Surrogate-model predictions

formula & space group & system & method & result \\
\hline
HfO2 (hafnia) & Pca2_1 & Ag(Hf)-K(Hf) complex & ML-predicted HSE & E_bind ((Ag(Hf)–K(Hf))^3- formed from Ag(Hf)^2- + K(Hf)^-, positive means attraction) 0.9 eV \\
4H-silicon carbide & P6_3mc & P(C)-Co(i) complex & ML-estimated HSE & E_bind (neutral pair from neutral constituents, positive means attraction) 0.77 eV \\